ML estimates.

We ran ML-r2SCAN+U and HSE06 on Ni3ZrO5 (Pca21) and found that its electronic permittivity is 4.67. When ZnHfMoO6 (P42nm) is calculated with ML-DFT-HSE06, the electronic permittivity is 5.19. When Ge3LiP3 (Pbam, orthorhombic) is calculated with ML-DFT-r2SCAN, the electronic permittivity by r2SCAN is 10.0. We ran ML-r2SCAN+U and HSE06 on CaGeMnO4 (P-1, triclinic) and found that its electronic permittivity is 3.21. When bismuth rhodium oxide (BiRh3O6) (C2/m, monoclinic) is calculated with ML-DFT-HSE06, the electronic permittivity is 7.13. When GeO16Pr4Te2Ti (I-4, tetragonal) is calculated with ML-DFT-HSE06, the electronic permittivity is 3.80. When tantalum chromium oxide (Ta2Cr2O11) (P-1, triclinic) is calculated with ML-HSEsol, the electronic permittivity is 4.22. When MgHgS2 (P-4m2) is calculated with ML-DFT-r2SCAN, the electronic permittivity by r2SCAN is 5.61. When cesium manganese iridium hydride (CsMnIrH6) (P4/nmm, tetragonal) is calculated with ML-DFT-r2SCAN, the electronic permittivity is 3.88. We ran ML-DFT-r2SCAN on rubidium thallium protactinium fluoride (RbTl2PaF8) (I-4m2, tetragonal) and found that its electronic permittivity is 2.73. When LuScCd4Sb2O12 (P21/c) is calculated with ML-HSE06, on the structure from r2SCAN, the electronic permittivity in HSE06 is 4.19. When barium nickel niobium oxide (BaNi2Nb2O8) (R-3, rhombohedral) is calculated with ML-DFT-HSE06, the electronic permittivity is 3.76. We ran ML-DFT-HSE06 on B2Ca2MgO6 (C2/m, monoclinic) and found that its electronic permittivity is 2.97. We ran ML-DFT-r2SCAN on Y2Hf2O5Se2 (I4/mmm) and found that its electronic permittivity is 5.13. We ran ML-r2SCAN+U and HSE06 on lithium manganese oxide (Li2Mn2O3) (R-3m, rhombohedral) and found that its electronic permittivity is 3.82. When manganese vanadium oxide (MnV3O6) (P1, triclinic) is calculated with ML-HSE06, on the structure from r2SCAN+U, the electronic permittivity in HSE06 is 6.34. We ran ML-HSE06, on the structure from r2SCAN+rVV10 on H2NpRb9Se10Sr2 (P1, triclinic) and found that its electronic permittivity in HSE06 is 3.68. We ran ML-r2SCAN and r2SCAN+rVV10 on Sr18As5N5O3 (Cmcm) and found that its electronic permittivity is 6.78. When SrMgSi4O10 (P4/ncc) is calculated with ML-DFT-HSE06, the electronic permittivity is 2.42. We ran ML-DFT-r2SCAN on hafnium cadmium aluminum arsenide (HfCdAl2As4) (I-4, tetragonal) and found that its electronic permittivity by r2SCAN is 9.7. When RhP3O9 (Cc) is calculated with ML-HSE06, on the structure from r2SCAN+U, the electronic permittivity is 2.96. We ran ML-DFT-HSE06 on Na6As4O10·4H2O (P-1) and found that its electronic permittivity is 2.57. When CoCa3O(PO4)2 (C2/m) is calculated with ML-r2SCAN and HSE06, the electronic permittivity is 2.89. When Ag3Ge4S6Se6Y3 (P-1, triclinic) is calculated with ML-DFT-r2SCAN, the electronic permittivity is 7.27.